monolayer ZrS3 on Pb(111) / ML-r2SCAN+rVV10 / unrelaxed work of adhesion 0.42 J/m^2
WSSe monolayer (Se side down) contacted by Ti₂CCl₂ / ML-r2SCAN+rVV10 / unrelaxed work of adhesion 0.29 J/m^2
PtSe₂ monolayer contacted by Sn(100) / ML-r2SCAN+rVV10 / unrelaxed work of adhesion 0.49 J/m^2
monolayer WSe2 on TiS2 / ML-r2SCAN+rVV10 / unrelaxed work of adhesion 0.31 J/m^2
h-BN monolayer contacted by IrTe₂ / ML-r2SCAN+rVV10 / unrelaxed work of adhesion 0.25 J/m^2
monolayer PdSe2 on TaN(110) / ML-r2SCAN+rVV10 / unrelaxed work of adhesion 4.66 J/m^2
monolayer GeSe on Sb(0001) / ML-r2SCAN+rVV10 / unrelaxed work of adhesion 0.36 J/m^2
monolayer InSe on Ga(010) / ML-r2SCAN+rVV10 / unrelaxed work of adhesion 0.41 J/m^2
monolayer SnSe2 on Fe(110) / ML-r2SCAN+rVV10 / unrelaxed work of adhesion 5.06 J/m^2
GaS monolayer contacted by AuIn₂(111) / ML-r2SCAN+rVV10 / unrelaxed work of adhesion 0.28 J/m^2
arsenene monolayer contacted by NiAl(110) / ML-r2SCAN+rVV10 / unrelaxed work of adhesion 1.11 J/m^2
ZrS₃ monolayer contacted by Ni(100) / ML-r2SCAN+rVV10 / unrelaxed work of adhesion 3.82 J/m^2